Estimated by a model fitted to DFT

diamond-cubic Si [Fd-3m], vacancy-assisted diffusion of substitutional Cr on Si sites, singly positive; ML-DFT-HSE06; migration barrier: 1.42 eV
rocksalt MgO [Fm-3m], vacancy-assisted diffusion of substitutional B on Mg sites, singly negative; ML-DFT-r2SCAN; migration barrier: 2 eV
hexagonal La2O3 [P-3m1], S interstitial migration, net charge 0; estimated DFT-r2SCAN; migration barrier: 0.88 eV
ferroelectric orthorhombic HfO2, Cu interstitial defect complexed with S substituting for O; surrogate DFT-HSE06; binding energy (positive if they attract) (between neutral defects): 0.7 eV